Machine-learning estimates, not calculations

monoclinic HfO2 [P21/c], B on Hf's site next to Cu on Hf's site by ML-estimated DFT-HSE06 → complex binding energy (positive = bound) for (B_Hf–Cu_Hf)^-4 formed from B_Hf^-1 + Cu_Hf^-3 0.22 eV
c-indium(III) oxide, K_In–Te_O pair by ML-estimated DFT-HSE06 (remark: shallow levels aren't counted) → ε(+4/+2) − E_v 1.08 eV
rutile titanium dioxide [P42/mnm, #136], nickel diffusing interstitially, net charge +4 by ML-estimated DFT-HSE06 → migration barrier 1.82 eV
zircon (ZrSiO4), C_Si–C_Si pair by surrogate DFT-HSE06 (remark: shallow levels aren't counted) → ε(0/-2) − E_v 5.49 eV
ordered Hf0.5Zr0.5O2 [Pc, #7], Li_Hf–Fe_i pair, alloy with ordered site occupancy by ML-estimated DFT-HSE06 (remark: shallow levels aren't counted) → ε(-2/-3) − E_v 4.52 eV
zinc-blende Si0.5Ge0.5, P_Ge–Se_Si pair, alloy with ordered site occupancy by estimated DFT-HSE06 (remark: shallow levels aren't counted) → ε(+1/0) − E_v 0.9 eV
tetragonal zirconium dioxide [P42/nmc, #137], tin diffusing interstitially, net charge 0 by ML-predicted DFT-r2SCAN → migration barrier 1.23 eV
cuprite copper(I) oxide [Pn-3m, #224], palladium diffusing interstitially, singly positive by ML-predicted DFT-HSE06 → migration barrier 0.54 eV
Si3N4 [P63/m], Br migration by the interstitial mechanism, β-phase, charge +3 by surrogate DFT-r2SCAN → migration barrier 0.54 eV
C (carbon) [Fd-3m, #227], Mg_C–Te_C pair by estimated DFT-HSE06 → complex binding energy (positive = bound) for (Mg_C–Te_C)^+1 formed from Mg_C^-1 + Te_C^+2 5.01 eV
wurtzite zinc oxide [P63mc, #186], Al_Zn–N_O pair by ML-DFT-HSE06 → complex binding energy (positive = bound) for E_F at the VBM -1.44 eV
diamond cubic silicon, H_i–Si_i pair by ML-predicted DFT-HSE06 → complex binding energy (positive = bound) for E_F at midgap 2.35 eV
cubic zinc selenide, Cl_Se–Na_i pair by ML-DFT-HSE06 → complex binding energy (positive = bound) for neutral defects -0.06 eV
θ-aluminum oxide [C2/m, #12], copper diffusing interstitially, net charge 0 by estimated DFT-r2SCAN → migration barrier 0.17 eV
Si2N2O [Cmc21], Mn on Si's site next to a vacancy of Si by surrogate DFT-HSE06 (remark: shallow levels aren't counted) → ε(+1/0) − E_v 1.16 eV
cubic scandia [Ia-3, #206], Nb_Sc–Ta_Sc pair by surrogate DFT-HSE06 (remark: shallow levels aren't counted) → ε(+1/0) − E_v 4.65 eV
wurtzite aluminum nitride, Sn_Al–V_N pair by ML-predicted DFT-HSE06 (remark: shallow levels aren't counted) → ε(-1/-2) − E_v 4.76 eV
garnet YAG [Ia-3d, #230], bromine diffusing interstitially, singly positive by ML-DFT-r2SCAN → migration barrier 0.72 eV
4H-silicon carbide [P63mc, #186], B_C–Cl_Si pair by ML-predicted DFT-HSE06 → complex binding energy (positive = bound) for (B_C–Cl_Si)^+1 formed from B_C^-1 + Cl_Si^+2 2.44 eV
α-quartz GeO2 [P3121], S on O's site next to Y on Ge's site by estimated DFT-HSE06 → complex binding energy (positive = bound) for (S_O–Y_Ge)^+1 formed from S_O^+1 + Y_Ge^0 2.37 eV
hexagonal boron nitride, C_N–Ga_B pair by ML-predicted DFT-HSE06 (remark: shallow levels aren't counted) → ε(0/-1) − E_v 2.24 eV
A-lanthana, F_O–Zn_La pair by estimated DFT-HSE06 → complex binding energy (positive = bound) for E_F at midgap 0.48 eV
cubic Y2O3 [Ia-3], Cu on Y's site next to Si on O's site by surrogate DFT-HSE06 → complex binding energy (positive = bound) for neutral defects 5.52 eV
cubic cadmium telluride, O_Te–Ti_Cd pair by estimated DFT-HSE06 (remark: shallow levels aren't counted) → ε(+1/0) − E_v 0.74 eV